| compound | symmetry | case | theory | remark | result |
|---|---|---|---|---|---|
| Cd5OSe4 | I-4m2, tetragonal | Cd vacancy, at the chemical potential limit most favorable to the defect | ML-r²SCAN with HSE06 band edges | further charges may be stable | defect formation energy at mid-gap 2.40 eV |
| F-43m CdS(110) on Pmc21 ScAlN2(110) [wurtzite (10-10)] | - | - | ML-r²SCAN+rVV10 with HSE06 band edges | - | ΔE_v (film relative to the substrate) -0.03 eV |
| Ag8Nb2ULiS12 | Pnma, orthorhombic | (010) surface | ML-DFT (r2SCAN) | - | ionization potential 5.50 eV |
| CsCl3 | P-1, triclinic | absolute temperature 300 K | ML-r²SCAN+U+rVV10 | - | phonon thermal conductivity of the isotopically pure crystal 0.59 W m⁻¹ K⁻¹ |
| non-crystalline tantalum silicon titanium yttrium oxynitride (Si/(Ta+Si+Ti+Y) = 0.33, Ti/(Ta+Si+Ti+Y) = 0.12, Y/(Ta+Si+Ti+Y) = 0.1, N/(N+O) = 0.31) | - | - | ML-DFT (r2SCAN) | a learned potential made the glass | energy of formation (E_form) -2.38 eV per atom |
| MoBi17Y6O36 | P1, triclinic | - | ML-DFT (r2SCAN) | - | shear modulus μ 25.5 GPa |
| BaI2O6 | Cc, monoclinic | - | ML-DFT (r2SCAN) | - | hole effective mass 5.1 m_0 |
| Ba8GeIr4PtO24 | P-1, triclinic | neutral O vacancy, under oxygen-rich conditions | ML-DFT (r2SCAN) | - | E_form 1.52 eV |
| amorphous La0.9Sc0.1O1.09N0.27 on monolayer MoS2 | - | - | ML-r²SCAN with hybrid band edges | a learned potential made the glass; this method failed a lab check | electron tunneling barrier 2.65 eV |
| TaAlSr4O8 | Cmmm, orthorhombic | neutral Al vacancy, under aluminum-rich conditions | ML-DFT (r2SCAN) | - | E_form 12.41 eV |
| As16Te3 | R-3m, rhombohedral | - | ML-r²SCAN+rVV10, quasi-harmonic to first order | - | average linear CTE at room temperature (r2SCAN) 13.6 ppm/°C |
| CaInN | P42/mmc | - | ML-r²SCAN+rVV10 | - | ΔE_f -0.65 eV per atom |
| junction between InAs0.1875P0.8125 and In0.125Al0.875As0.3125Sb0.6875, strained to InAs (001) | - | - | ML-HSE06 with spin–orbit coupling | this method failed a lab check | ΔE_c (second layer relative to the first layer) 0.92 eV |
| Cu(Cd) alloy at 650 K | - | - | ML-DFT (r2SCAN) | - | grain-boundary segregation free energy ΔG_seg -0.50 eV |
| EuSc7Ni4O16 | P4/mbm | - | ML-hybrid DFT (HSE06) | - | electronic contribution to the dielectric constant 4.49 |
| In0.375Ga0.625As/Al0.3125Ga0.6875As0.75Sb0.25 on InP(001) | - | - | ML-HSE06 with spin–orbit coupling | this method failed a lab check | ΔE_c (second layer relative to the first layer) 0.56 eV |
| Zn3Al3Nb2P4N15 | P3121, trigonal | (01-11) surface | ML-r²SCAN+rVV10 | - | surface energy γ 2.08 J/m2 |
| PtPd6Mn2 | C2/m, monoclinic | - | ML-DFT (PBEsol) | - | predicted E_g 0.00 eV |
| single-layer h-BN/CoSi2 (111) | - | - | ML-r²SCAN+rVV10 with HSE06 band edges | this method failed a lab check | Schottky barrier Φ_n 3.82 eV |
| junction between SrZrO3 and La0.5Y0.5LuO3, strained to YIn0.75Lu0.25O3 (001) | - | - | an ML model of a dielectric-dependent hybrid with spin–orbit coupling | this method failed a lab check | ΔE_v (first layer relative to the second layer) -1.00 eV |
| UCoGeH2 | P-3m1 | - | ML-DFT (r2SCAN) | - | shear modulus μ 64 GPa |
| Cu3SiH12C8O15 | P21/c, monoclinic | - | ML-r²SCAN+U+rVV10 | - | shear modulus μ 14.0 GPa |
| In2ZnSi8As9 | P-3m1, trigonal | (0001) surface | ML-DFT (r2SCAN) | - | surface energy γ 0.05 J/m2 |
| WMnN2 | P63/mmc, hexagonal | (10-13) surface | ML-DFT (r2SCAN) | - | work function φ 4.04 eV |
| TcZrO4 | P2/c, monoclinic | - | ML-DD-r²SCANH with spin-orbit coupling | - | predicted E_g 3.01 eV |
| BO(OH) in bilayer form | - | - | ML-r²SCAN+rVV10 | this method failed a lab check | work of adhesion (W_ad) 0.654 J/m2 |
| Ga2Ca4Te2S5 | P4/mbm, tetragonal | - | ML-r²SCAN+rVV10 | - | ΔE_f -1.66 eV per atom |
| Ho4Sb3Te | Pm-3m, cubic | - | ML-r²SCAN+rVV10 | 4f levels left out | predicted E_g 0.00 eV |
| V2Cs3I9 | P63/mmc, hexagonal | - | ML-hybrid DFT (HSE06) | - | predicted E_g 1.48 eV |
| PdNbEr | P-62m, hexagonal | (0001) surface | ML-DFT (r2SCAN) | - | work function φ 3.20 eV |
| amorphous Hf49Nb39Si7Ti5 oxide | - | - | ML-r²SCAN with HSE06's shift | a learned potential made the glass; this method failed a lab check | predicted Tauc bandgap E_g 4.33 eV |
| BeNiS2O8 | R-3, rhombohedral | (0001) surface, from the bulk band edges | ML-hybrid DFT (HSE06) | - | ionization potential 9.41 eV |